Values estimated by a neural network for real and hypothetical materials.

Q: What does ML-DFT (r2SCAN) give for FePd2Ru8 in C2/m?
A: The maximum sphere-projected spin moment is 3.0 μ_B.